Estimates, from a fitted model

ML-estimated coefficient of thermal conductivity [W/(m K)]
Zr₀.₈Ti₀.₂CrSb, 2.98
Sn₀.₁₂Pb₀.₈₈Se, 1.24
SrZn(CO3)2, 2.28
K₀.₄Na₀.₆BrO₃, 1.24
Lu2Hf2O7, 1.78
Ag₂AsBaGd₅S₁₁, 0.79
K2CuRuCl8, 0.94
HfNi₄P₂, 9.3
Eu₂FeNiS₄ (P4/nmm, No. 129), 1.63
Zn₀.₇₃Be₀.₂₇Se, 5.5
AsOTi, 3.52
SnAg2NiSe4, 0.57
Mn₂Sn₀.₇₅Hg₀.₂₅ (I4/mmm, No. 139), 6.8
GdIO, 2.73
Cr₃I₁₂Rh, 0.85
Sc₀.₁₆Dy₁.₈₄Si₂O₇, 3.62
CdGeN₂ (cadmium germanium nitride) (I4̄2d, No. 122), 21.8
Cd₀.₉₇Be₀.₀₃S, 7.3
CrH6SeO7, 1.70
TiNiSn2Sb3, 8.7
CaFe₆Zr₄, 10.0
Ba₂FeO₅S, 2.08
Ta₁.₄Nb₀.₆Te₂O₉, 1.48
Li₃NbS₃.₈₅Se₀.₁₅, 1.87
CsMgF₃ (cesium magnesium fluoride), 2.28
In₂MoP₄, 5.1
Ca2ZnSb2, 1.44
TlAg3S4, 0.423
Ba₀.₉₂Bi₀.₀₈Co₁.₉As₂, 12.3
CsSe₂Sm, 1.53
ScO (scandium monoxide), 36.9
InTe₂, 0.74